Task: estimate the ML-r2SCAN meta-GGA result for BaN<sub>2</sub>AlSn (space group P2<sub>1</sub>/m).
Answer: plasma frequency 2.71 eV

Q: What does ML-r2SCAN meta-GGA give for the germanium–iron anti-site defect pair in LaFeGe (space group P-1) (charge: 0)?
A: The site-exchange energy for two neighboring atoms is 1.39 eV.